Within ML-HSE06 + spin-orbit coupling, the In₀.₁₂₅Al₀.₈₇₅P–AlAs heterointerface, coherently strained to (001)-oriented GaP (remark: this method failed a lab check) is found to have a VBM of the first layer relative to the second layer of -0.56 eV.